Wherever a method is named below, the value is a machine-learned estimate of what it would give, not a calculation or measurement. Some random noise has been added.

Q: What is the estimated r2SCAN meta-GGA minimum segregation energy (interface minus semiconductor interior, at the most favourable site) for an extra Fe atom between lattice sites at the interface that Si(100) forms with YGa₂ (remark: an idealized interface)? A: -1.9 eV.
Note that the estimated r2SCAN meta-GGA energy of segregation (dopant at the optimal interface site minus dopant in the semiconductor) for an interface between Mo and SiGe(100) containing C at an interstitial site (remark: an idealized interface) is -2.2 eV.
This section concerns interstitial C next to interstitial Zn in zinc-blende SiGe (F-43m, an ordered alloy), whose E_bind (neutral defects, positive means attraction) in estimated HSE06 hybrid DFT is 1.8 eV.
What does estimated HSE06 hybrid DFT give for the binding energy (positive if they attract) (between neutral defects) of the Hf$_{Ge}$–Ti$_{Ge}$ pair in diamond-cubic Ge (Fd-3m)? 1.4 eV.
In estimated HSE06 hybrid DFT, the binding energy E$_b$ for neutral defects (> 0 is attractive) associated with a vacancy of Sn next to Si on Sn's site in rutile SnO2 (P42/mnm) is 0.6 eV.
For one Li atom adsorbed on the sheet immediately neighbouring an adsorbed B atom in 1L-MoSe₂ (remark: all defects neutral), the estimated HSE06 hybrid DFT defect-defect binding energy is 1.40 eV.
We consider Zn(0001) on LaScO₃(100) with 7.3 atoms of O per square nanometre where the two meet (remark: this method failed a lab check: a work of adhesion's change between two substrates), for which the estimated r²SCAN+rVV10 relaxed film-substrate work of separation is about 1.50 J m-2.
Modelling interstitial Nb trapped by a vacancy with two Be on neighbouring lattice sites in Si (remark: all defects neutral) with estimated HSE06 hybrid DFT, one finds that the stepwise interstitial binding energy is about 2.64 eV.
This section concerns H at an interstitial site attached to the vacancy-centred TeV cluster in diamond cubic Si (Fd-3m, No. 227), whose capture energy (drop in energy on adding one neutral interstitial to the neutral cluster) in estimated HSE06 hybrid DFT is 3.10 eV.
For the Ti interstitial added to a complex of one vacancy and one As on adjoining lattice sites in Ge (remark: all defects neutral), we find the estimated HSE06 hybrid DFT binding energy of the added interstitial to be 3.3 eV.
If estimated HSE06 hybrid DFT is used for the Mo_i-C_P associate in indium monophosphide, the resulting binding energy (positive if they attract) (between neutral defects) is 2.49 eV.
The estimated HSE06 hybrid DFT pair binding energy (neutral pair from neutral constituents, isolated defects minus complex) for the gold–chlorine complex (Au_i–Cl_i) in 2H-WSe2 is 1.2 eV.
